Ra₃CdAg₇PS₁₀ (P2₁/m, no. 11)
functional: ML-r2SCAN
static dielectric constant ε_0: 14.8